| Formula | Method | Electron injection barrier [eV] |
|---|---|---|
| Os(0001) on ScPO4(100) (zircon structure) | ML-r²SCAN+rVV10 with HSE06 band edges | 2.40 |